Machine-learning estimates, not calculations

Calculations on P63/mcm Ti5Si3(0001) on Im-3m Nb(111) with surrogate r2SCAN+rVV10 yield an ideal work of separation (W_sep) of 4.07 J m⁻².
Calculations on orthorhombic Co2Si(101)/TiSi2(001) [Fddd] with surrogate r2SCAN+rVV10 yield an ideal work of separation (W_sep) of 4.53 J m⁻².
With surrogate r2SCAN+rVV10, we obtain for I4/m Ga2Te5(121) on Cmce Ba2PdF6(100) an ideal work of separation (W_sep) of 0.38 J m⁻².
With surrogate r2SCAN+rVV10, we obtain for hexagonal TlInS2(10-10)/hexagonal MgTe(11-20) an ideal work of separation (W_sep) of 0.34 J m⁻².
Calculations on orthorhombic TiGe2(010)/hexagonal Ti3Al(0001) with surrogate r2SCAN+rVV10 yield an ideal work of separation (W_sep) of 3.35 J m⁻².
Calculations on tetragonal PdHg(110)/hexagonal BaAl2O4(0001) with surrogate r2SCAN+rVV10 (remark: this method failed a lab check: work of separation) yield an ideal work of separation (W_sep) of 0.89 J m⁻².
Calculations on P42/mnm V8N(110) on F-43m InP(100) with surrogate r2SCAN+rVV10 (remark: this method failed a lab check: work of separation) yield an ideal work of separation (W_sep) of 3.81 J m⁻².
With surrogate r2SCAN+rVV10, we obtain for cubic Au(100)/tetragonal Zr3Te(100) an ideal work of separation (W_sep) of 3.15 J m⁻².
Calculations on C2/m Pt3Si(10-1) on Cmcm Hf3AlN(010) with surrogate r2SCAN+rVV10 yield an ideal work of separation (W_sep) of 5.62 J m⁻².
Calculations on P63/mmc AuSn(10-10) on Fm-3m La(100) with surrogate r2SCAN+rVV10 yield an ideal work of separation (W_sep) of 2.71 J m⁻².
With surrogate r2SCAN+rVV10, we obtain for cubic PrH2(110)/cubic LaRh2(110) an ideal work of separation (W_sep) of 2.44 J m⁻².
With surrogate r2SCAN+rVV10, we obtain for orthorhombic SrRuO3(010)/cubic MnSe(100) (remark: this method failed a lab check: work of separation) an ideal work of separation (W_sep) of 1.98 J m⁻².